| formula | symmetry | theory | bulk modulus [GPa] |
|---|---|---|---|
| CoAl2Na2SiO7 | P1 | ML-DFT (r2SCAN) | 81 |